# Surrogate-model predictions for known or invented materials

ML-r2SCAN+rVV10 run on SrBiO₂I in P2₁/m, No. 11 finished: conduction-band density-of-states effective mass = 1.82 m0
ML-r2SCAN+rVV10 run on In2MnF12 in P-1 finished: conduction-band density-of-states effective mass = 11.0 m0
ML-r2SCAN+rVV10 run on LiAlAg2H4I10 in Cc finished: conduction-band density-of-states effective mass = 1.22 m0
ML-DFT (r2SCAN) run on BaBi2TcO6 in R-3 finished: conduction-band density-of-states effective mass = 2.11 m0